# Approximate values from a learned model

According to an ML model of a dielectric-dependent hybrid + SOC, BaTiO3/PbHf0.75Ti0.25O3 on SrHfO3(001) (remark: this method failed a lab check) has an electron barrier from the first layer into the second of 0.7 eV. At the ML-r2SCAN+rVV10 level, a-Lu0.3Mg0.3Si0.22Hf0.18O1.55 (remark: a learned potential made the glass) shows a Young's modulus of 116 GPa. According to ML-HSE06, S on the W site (S_W) in WOS (space group P-6m2) (remark: further charges may be stable) has a transition level above valence band (+1/0) of 0.4 eV. At the ML-r2SCAN+rVV10 level, a-Si0.89Zr0.06Al0.05Ox (remark: a learned potential made the glass) shows a density of 2.4 g/cm³.